Within ML-DD-RSH-CAM, an Y interstitial (Y_i) in YSeF (space group #129) (remark: further charges may be stable) is found to have a transition level ε(1+/0) measured from the VBM of 2.29 eV.

amorphous La2O3–P2O5 (92 mol% La2O3, 8 mol% P2O5) was studied in ML-r²SCAN+rVV10 (remark: a learned potential made the glass), where its E_form equals -3.63 eV atom⁻¹.

Pnma Sb2S3(100) on Cmcm Sr3Sn2O7(100) was studied in ML-r²SCAN+rVV10 with HSE06 band edges, where its VBM of Sb2S3 relative to Sr3Sn2O7 equals 1.09 eV.

TiN(001) on V-ended VB2(0001) (aluminium diboride structure) was studied in ML-r²SCAN+rVV10 (remark: this method failed a lab check), where its ideal work of separation equals 3.24 J/m^2.